# Predictions of a model fitted to DFT for real and hypothetical materials (not simulated directly)

1. Rh [Fm-3m], dilute Ge solute: ML-r2SCAN heat of solution from its element -0.80 eV
2. monolayer MoSSe (Se side down) on TaC(100): ML-r2SCAN+rVV10 unrelaxed work of separation 0.64 J/m²
3. rhombohedral As16FeS2Si6W3 [#160]: ML-DD-r2SCANH with spin-orbit coupling estimated band gap 0.91 eV
4. VB on AlSb(001): ML-r2SCAN interface energy 2.14 J/m²
5. trigonal CrO6PbTe [#163]: ML-r2SCAN+U and HSE06 electronic permittivity 4.96
6. orthorhombic Bi3ClF2Mo3O12 [#29]: ML-r2SCAN static dielectric constant 30.1
7. α-Th(100)/orthorhombic GeSe(100) contact: ML-r2SCAN+rVV10 with HSE06 band edges (remark: this method failed a lab check) electron barrier 0.32 eV
8. cubic Al4CuGaO8 [#216]: ML-r2SCAN estimated band gap 1.11 eV
9. Bi4Cu4S9 [Pnma]: ML-r2SCAN, quasi-harmonic to first order mean linear thermal expansion at 300 K by r2SCAN 14.0 10⁻⁶/K
10. film of antiperovskite Ti3InN(100) on fcc Co(100): ML-r2SCAN+rVV10 (remark: this method failed a lab check) work of separation 4.25 J/m²
11. CdSb2 [P41212], (001) surface, from the bulk band edges: ML-HSE06 ionization potential 4.87 eV
12. V3Ge on c-BN(001): ML-r2SCAN interface energy 3.42 J/m²
13. amorphous As42Ge16Si34Se8: an ML model of a learned potential density 4.16 g/cm³
14. melt-quenched amorphous Te61As20Ge13Al6: ML-r2SCAN+D3 (remark: a learned potential made the glass) estimated gap without tail states 1.03 eV
15. monoclinic ClI2Y [#12]: ML-r2SCAN+rVV10 hole mass 1.23 m_e
16. orthorhombic AlGaIn2P4 [#17]: ML-r2SCAN+rVV10 shear modulus 42.7 GPa
17. triclinic CrHgLa3S7 [#1], T = 300 K: ML-r2SCAN isotopically pure lattice thermal conductivity 1.12 W/(m K)
18. film of orthorhombic GeS(100) on C-type Dy2O3(110): ML-r2SCAN+rVV10 (remark: this method failed a lab check) work of separation 0.98 J/m²
19. rhombohedral AlCo2InO6 [#146]: ML-r2SCAN+U estimated band gap 2.61 eV
20. tetragonal As2CoNiTe [#129]: ML-r2SCAN, quasi-harmonic to first order mean linear thermal expansion at 300 K by r2SCAN 12.8 10⁻⁶/K
21. melt-quenched amorphous Al0.66Si0.34O1.21N0.3: ML-r2SCAN (remark: a learned potential made the glass) formation energy -2.62 eV/atom
22. orthorhombic Ag2BaMn3SnTe7(110) surface [#62], from the bulk band edges: ML-HSE06 ionization potential 5.24 eV
23. tetragonal Al2MgPd2 [#127]: ML-r2SCAN plasma frequency 5.24 eV
24. a-Pb95P5: ML-r2SCAN+rVV10 (remark: a learned potential made the glass) Young's modulus 28.2 GPa
25. tetragonal TiAl3(101)/cubic PbS(111) contact: ML-r2SCAN+rVV10 with HSE06 band edges (remark: this method failed a lab check) electron barrier -0.24 eV
26. In0.75Al0.25P/In0.6875Al0.3125As on GaSb(110): ML-HSE06 + spin-orbit coupling (remark: this method failed a lab check) hole barrier from the first layer into the second -0.23 eV
27. amorphous Si56Zr24Mo15La5 oxide: ML-r2SCAN (remark: a learned potential made the glass) static dielectric constant 8.4
28. orthorhombic Cs2S4SnZn(001) surface [#70], from the bulk band edges: ML-HSE06 ionization potential 5.54 eV
29. P42/mmc PtS(110) on P4/nmm SnO(001): ML-r2SCAN+rVV10 (remark: this method failed a lab check) work of separation 1.01 J/m²
30. orthorhombic Pd7Ti2(100) surface [#69]: ML-r2SCAN surface energy 1.82 J/m2
31. solid solution of selenium in copper at a temperature of 700 K: ML-r2SCAN free energy of segregation to grain boundaries -0.80 eV
32. β-Al1.5In0.5O3/β-AlGaO3 heterojunction grown on β-Ga2O3(001): an ML model of a dielectric-dependent hybrid + spin-orbit coupling (remark: this method failed a lab check) electron barrier from the first layer into the second 0.08 eV